Surrogate-model predictions

{"compound": "SiC", "space_group": "F4̄3m, #216", "system": "diffusion of the Ru_C-V_C complex, 3C, net charge 0", "method": "ML-r2SCAN meta-GGA", "migration barrier [eV]": 5.14}
{"compound": "HfO2", "space_group": "P21/c", "system": "N migration by the interstitial mechanism, monoclinic, charge -1", "method": "surrogate r2SCAN meta-GGA", "migration barrier [eV]": 1.88}